orthorhombic Rb2Te3 (Cmc21) by ML-r2SCAN+rVV10 => vibrational free energy (100 K) 1.0 meV/atom
orthorhombic SiTeO4 (Pna21) by ML-r2SCANh, of the electrons alone, at long wavelengths => birefringence 0.120
tetragonal O4YCa4 (I4/mmm) by ML-r²SCAN => longitudinal sound speed 7.16 km/s
hexagonal Sn3PdCa3Si2 (P-62m) by ML-r²SCAN => reflectance (650 nm) 53.5 %
NiMn2Ti3(AsO4)6 (R3) by ML-r2SCAN+U => Poisson ratio 0.306
La2SiO5 (−101) (X1 oxyorthosilicate structure) with a Pb (001) overlayer by ML-r2SCAN+rVV10 (remark: this method failed a lab check) => work of adhesion (at most twice the metal's surface energy) 0.453 J/m²
triclinic Ca2Si3AgSb2Pd15 (P1) by ML-r²SCAN => predicted band gap with spin-orbit coupling 0.01 eV
monoclinic Pd15Ir2Ni (P21/c) by ML-r²SCAN => interband ε2 (0.5 eV) 167